Surrogate-model predictions

Formula, Functional, Remark, Work of separation [J/m²]
fcc Ag(111) deposited on tetragonal TaO2(101), surrogate r2SCAN+rVV10, -, 1.41
tetragonal LaCuOS(001) deposited on cubic ZnGa2O4(100), surrogate r2SCAN+rVV10, -, 1.46
cubic ThN(100) deposited on cubic FeNi3(110), surrogate r2SCAN+rVV10, -, 2.93
hexagonal Dy(10-10) deposited on cubic K2Se(111), surrogate r2SCAN+rVV10, this method failed a lab check: work of separation, 0.54
hexagonal Ru(0001) deposited on monoclinic V2Se9(110), surrogate r2SCAN+rVV10, this method failed a lab check: work of separation, 2.37
tetragonal InBi(001) deposited on cubic Rb2SnCl6(100), surrogate r2SCAN+rVV10, this method failed a lab check: work of separation, 0.18
perovskite NdScO3(001) deposited on cubic Ge(100), surrogate r2SCAN+rVV10, -, 1.28
hexagonal Zr5Si3(0001) deposited on α-Ti3AlC2(0001), surrogate r2SCAN+rVV10, -, 3.95